- NiCdF₄ [C2/c]: ML-r²SCAN+U bulk modulus (K) 97 GPa
- Ti₂SiNiS₅ [P2₁/c]: ML-DFT (r2SCAN) bulk modulus (K) 58 GPa